compound  method  remark  low-frequency dielectric constant
amorphous SiPON (33.8 at.% Si, 5.1 at.% P, 22.6 at.% O and 38.5 at.% N)  ML-r²SCAN  a learned potential made the glass  6.90
amorphous Ge24In8S60Te8  ML-r²SCAN  a learned potential made the glass  9.1
amorphous Zn-doped SrO (5 cation % Zn)  ML-r²SCAN  a learned potential made the glass  13.7
amorphous Si0.491N0.509:H (43 at.% H, density 2.091 g/cm³)  ML-r²SCAN  a learned potential made the glass  5.56
amorphous titanium hafnium lanthanum oxide (Hf/(Ti+Hf+La) = 0.41, La/(Ti+Hf+La) = 0.15)  ML-r²SCAN  a learned potential made the glass  23.6
amorphous Si49B45H6 at 2.071 g/cm³  ML-r²SCAN  a learned potential made the glass  17.5
amorphous lanthanum hafnium oxide (La0.79Hf0.21O1.605)  ML-r²SCAN  a learned potential made the glass  25.3
amorphous scandium zirconium oxide (Zr/(Sc+Zr) = 0.48)  ML-r²SCAN  a learned potential made the glass  22.6
amorphous indium hafnium calcium germanium oxide (Hf/(In+Hf+Ca+Ge) = 0.22, Ca/(In+Hf+Ca+Ge) = 0.11, Ge/(In+Hf+Ca+Ge) = 0.09)  ML-r²SCAN  a learned potential made the glass  15.9
amorphous SiBTaON (22.4 at.% Si, 5.8 at.% B, 5.8 at.% Ta, 62.8 at.% O and 3.3 at.% N)  ML-r²SCAN  a learned potential made the glass  5.31
amorphous Si-C-O-H (25 at.% C, 15 at.% O and 13 at.% H, balance Si, density 2.075 g/cm³)  ML-r²SCAN  a learned potential made the glass  8.1
amorphous IGZO (Zn:In:Ga = 52:34:14)  ML-r²SCAN  a learned potential made the glass  13.9
amorphous zinc aluminum hafnium oxide (Al/(Zn+Al+Hf) = 0.36, Hf/(Zn+Al+Hf) = 0.23)  ML-r²SCAN  a learned potential made the glass  12.9
amorphous As-Se-Te-Ge (20 at.% Se, 18 at.% Te and 15 at.% Ge, balance As)  ML-r²SCAN  a learned potential made the glass  15.5
amorphous silicon sodium strontium yttrium oxide (Na/(Si+Na+Sr+Y) = 0.18, Sr/(Si+Na+Sr+Y) = 0.1, Y/(Si+Na+Sr+Y) = 0.07)  ML-r²SCAN  a learned potential made the glass  6.51
amorphous gallium titanium oxide (Ti/(Ga+Ti) = 0.45)  ML-r²SCAN  a learned potential made the glass  17.6
amorphous hafnium boron silicon oxide (B/(Hf+B+Si) = 0.17, Si/(Hf+B+Si) = 0.1)  ML-r²SCAN  a learned potential made the glass  14.5
amorphous La-Al-O (cation ratio La:Al = 70:30)  ML-r²SCAN  a learned potential made the glass  21.3
amorphous La-Ga-O (cation ratio La:Ga = 67:33)  ML-r²SCAN  a learned potential made the glass  21.4
amorphous La73Si27 oxide  ML-r²SCAN  a learned potential made the glass  20.0
amorphous SiBaON (28.8 at.% Si, 12.9 at.% Ba, 33.8 at.% O and 24.5 at.% N)  ML-r²SCAN  a learned potential made the glass  10.1
amorphous calcium germanium titanium oxide (Ge/(Ca+Ge+Ti) = 0.25, Ti/(Ca+Ge+Ti) = 0.05)  ML-r²SCAN  a learned potential made the glass  12.5
amorphous ITZO (In:Sn:Zn = 47:32:21)  ML-r²SCAN  a learned potential made the glass  15.5
amorphous Se-Sb-Ge (21 at.% Sb and 20 at.% Ge, balance Se)  ML-r²SCAN  a learned potential made the glass  17.6